Machine-learning estimates, not calculations

{"compound": "cubic BAs", "space_group": "F-43m", "system": "P on As's site next to a vacancy of As", "method": "ML-hybrid DFT (HSE06)", "pair binding energy (P(As) (q = 0) + V(As) (q = 0) -> (P(As)–V(As)) (q = 0), energy released on pairing) [eV]": 0.27}
{"compound": "monoclinic ZrO₂", "space_group": "P2₁/c", "system": "C–Li defect pair (CO–LiZr)", "method": "ML-predicted hybrid DFT (HSE06)", "pair binding energy (C(O) (q = +6) + Li(Zr) (q = -1) -> (C(O)–Li(Zr)) (q = +5), energy released on pairing) [eV]": 3.86}
{"compound": "Si", "system": "In–Pd defect pair (InSi–PdSi)", "method": "ML-predicted hybrid DFT (HSE06)", "pair binding energy (neutral defects, energy released on pairing) [eV]": 1.21}
{"compound": "SiC", "space_group": "P63mc", "system": "Sc migration by the vacancy mechanism, 4H, on Si's site, paired with a vacancy of Si, charge +1", "method": "ML-predicted hybrid DFT (HSE06)", "migration barrier [eV]": 6.08}
{"compound": "HfO2", "space_group": "Pca21", "system": "Si on O's site next to Zr on Hf's site", "method": "estimated hybrid DFT (HSE06)", "remark": "shallow levels aren't counted", "(-1/-2) level relative to the valence band maximum [eV]": 3.38}
{"compound": "zinc-blende SiGe", "space_group": "F4̄3m", "system": "Cd–vacancy defect pair (CdGe–VGe), an ordered alloy", "method": "surrogate hybrid DFT (HSE06)", "pair binding energy (E_F at the VBM, energy released on pairing) [eV]": 1.51}
{"compound": "zinc-blende CdTe", "space_group": "F-43m", "system": "Mg on Cd's site next to Mo on Cd's site", "method": "ML-predicted hybrid DFT (HSE06)", "pair binding energy (Mg(Cd) (q = 0) + Mo(Cd) (q = 0) -> (Mg(Cd)–Mo(Cd)) (q = 0), energy released on pairing) [eV]": 0.05}
{"compound": "cubic In₂O₃", "system": "Zn–Na defect pair (Zn(In)–Naᵢ)", "method": "ML-predicted hybrid DFT (HSE06)", "pair binding energy (neutral defects, energy released on pairing) [eV]": 2.56}
{"compound": "monoclinic Ga₂O₃", "system": "Fe–Mo defect pair (FeGa–MoGa)", "method": "ML-estimated hybrid DFT (HSE06)", "pair binding energy (neutral defects, energy released on pairing) [eV]": 0.1}
{"compound": "rutile GeO₂", "space_group": "P4₂/mnm", "system": "Te–Ti defect pair (TeO–TiGe)", "method": "surrogate hybrid DFT (HSE06)", "remark": "shallow levels aren't counted", "(+4/+2) level's depth below the conduction band minimum [eV]": 3.15}
{"compound": "HfSiO₄", "space_group": "I4₁/amd", "system": "Al–La defect pair (AlHf–LaHf)", "method": "ML-hybrid DFT (HSE06)", "pair binding energy (Al(Hf) (q = 0) + La(Hf) (q = +1) -> (Al(Hf)–La(Hf)) (q = +1), energy released on pairing) [eV]": 0.85}
{"compound": "ordered ferroelectric HfZrO₄", "system": "B hopping between interstitial positions, +1 charge state", "method": "ML-estimated hybrid DFT (HSE06)", "migration barrier [eV]": 1.31}
{"compound": "α-Al2O3", "space_group": "R-3c", "system": "Se on O's site next to interstitial Na", "method": "ML-hybrid DFT (HSE06)", "remark": "shallow levels aren't counted", "(+1/-1) level relative to the valence band maximum [eV]": 7.44}
{"compound": "cubic diamond (carbon)", "system": "substitutional N atom adjacent to a substitutional Mn atom", "method": "ML-estimated hybrid DFT (HSE06)", "pair binding energy (Mn(C) (q = +1) + N(C) (q = +1) -> (Mn(C)–N(C)) (q = +2), energy released on pairing) [eV]": 0.97}
{"compound": "MgO", "system": "N hopping between interstitial positions, -3 charge state", "method": "ML-DFT (r2SCAN)", "migration barrier [eV]": 2.11}
{"compound": "AlN", "system": "C–Mn defect pair (CAl–MnAl)", "method": "ML-predicted hybrid DFT (HSE06)", "remark": "shallow levels aren't counted", "(-1/-2) level relative to the valence band maximum [eV]": 4.51}
{"compound": "GaN", "system": "O–Li defect pair (O(N)–Liᵢ)", "method": "ML-predicted hybrid DFT (HSE06)", "pair binding energy (O(N) (q = +1) + Liᵢ (q = +1) + 2 e⁻ -> (O(N)–Liᵢ) (q = 0), energy released on pairing) [eV]": -0.33}
{"compound": "wurtzite BeO", "system": "N–vacancy pair moving on the O sublattice, neutral", "method": "ML-DFT (r2SCAN)", "migration barrier [eV]": 3.94}
{"compound": "La2O3", "space_group": "P-3m1", "system": "Ta migration by the vacancy mechanism, hexagonal, on La's site, paired with a vacancy of La, charge -1", "method": "ML-DFT (r2SCAN)", "migration barrier [eV]": 2.12}
{"compound": "beta-Si₃N₄", "system": "Mg–S defect pair (MgSi–SN)", "method": "ML-estimated hybrid DFT (HSE06)", "pair binding energy (E_F at midgap, energy released on pairing) [eV]": 1.84}
{"compound": "alpha-quartz SiO2", "space_group": "P3221", "system": "C on O's site next to interstitial N", "method": "ML-estimated hybrid DFT (HSE06)", "remark": "shallow levels aren't counted", "(-1/-3) level's depth below the conduction band minimum [eV]": 0.97}
{"compound": "GaP", "system": "O–vacancy pair moving on the P sublattice, -2 charge state", "method": "ML-hybrid DFT (HSE06)", "migration barrier [eV]": 2.88}
{"compound": "ZnTe", "system": "Fe hopping between interstitial positions, neutral", "method": "surrogate hybrid DFT (HSE06)", "migration barrier [eV]": 0.51}
{"compound": "2H-WS2", "space_group": "P63/mmc", "system": "Se on S's site next to interstitial S", "method": "surrogate hybrid DFT (HSE06)", "remark": "shallow levels aren't counted", "(0/-1) level relative to the valence band maximum [eV]": 1.35}
{"compound": "InP", "system": "B–Ba defect pair (BIn–BaIn)", "method": "ML-predicted hybrid DFT (HSE06)", "pair binding energy (E_F at midgap, energy released on pairing) [eV]": 0.46}
{"compound": "anatase TiO₂", "system": "Cu–vacancy pair moving on the Ti sublattice, -6 charge state", "method": "ML-predicted DFT (r2SCAN)", "migration barrier [eV]": 2.02}
{"compound": "2H-WSe2", "space_group": "P63/mmc", "system": "Sc on W's site next to Sr on W's site", "method": "estimated hybrid DFT (HSE06)", "pair binding energy (Sc(W) (q = 0) + Sr(W) (q = 0) -> (Sc(W)–Sr(W)) (q = 0), energy released on pairing) [eV]": 1.45}
{"compound": "rutile SnO₂", "system": "As hopping between interstitial positions, +1 charge state", "method": "ML-estimated hybrid DFT (HSE06)", "migration barrier [eV]": 0.88}
{"compound": "zinc-blende GaAs", "space_group": "F-43m", "system": "C on As's site next to In on Ga's site", "method": "ML-estimated hybrid DFT (HSE06)", "pair binding energy (C(As) (q = -1) + In(Ga) (q = 0) -> (C(As)–In(Ga)) (q = -1), energy released on pairing) [eV]": 0.07}
{"compound": "CaF₂", "space_group": "Fm3̄m", "system": "Mn–Ti defect pair (MnCa–TiCa)", "method": "surrogate hybrid DFT (HSE06)", "pair binding energy (Mn(Ca) (q = 0) + Ti(Ca) (q = +2) -> (Mn(Ca)–Ti(Ca)) (q = +2), energy released on pairing) [eV]": 0.38}
{"compound": "cubic Sc₂O₃", "space_group": "Ia3̄", "system": "S–Cu defect pair (S(O)–Cuᵢ)", "method": "estimated hybrid DFT (HSE06)", "remark": "shallow levels aren't counted", "(+4/+2) level relative to the valence band maximum [eV]": 1.37}
{"compound": "bixbyite Y₂O₃", "system": "Ag–Si defect pair (AgY–SiY)", "method": "ML-predicted hybrid DFT (HSE06)", "pair binding energy (Ag(Y) (q = -2) + Si(Y) (q = +1) -> (Ag(Y)–Si(Y)) (q = -1), energy released on pairing) [eV]": 0.99}